Predictions of a model fitted to DFT for known or invented materials:

[an ML model of a dielectric-dependent hybrid + spin-orbit coupling] β-Al0.5In0.25Ga1.25O3/β-Al0.75Ga1.25O3 on β-Al1.25In0.5Ga0.25O3(010) (remark: this method failed a lab check): hole barrier from the first layer into the second = 0.07 eV
[ML-r2SCAN+rVV10] Fm-3m LaS(100) on Pm-3m BaMoO3(100) (remark: this method failed a lab check): work of separation = 1.87 J/m²
[ML-r2SCAN+U+rVV10] Fe2ScO4 (I41/amd): energy of formation = -2.37 eV/atom
[ML-DFT-r2SCAN] HfAl deposited on HfO2 (remark: a learned potential made the glass): unrelaxed work of separation = 2.88 J/m²
[ML-DFT-r2SCAN] Ho3ScTa3BrO10 (P-1): static permittivity = 15.7
[ML-DFT-HSE06] In2AgAsS2 (I-4m2), Ge_In (remark: further charges may be stable): transition level above valence band (+1/0) = 0.77 eV
[ML-r2SCAN+rVV10] AuSr8N4 (R-3m): bulk modulus = 34.5 GPa
[ML-HSE06 + spin-orbit coupling] InAs/In0.375Al0.625As on InAs0.625P0.375(001) (remark: this method failed a lab check): hole barrier from the first layer into the second = 0.22 eV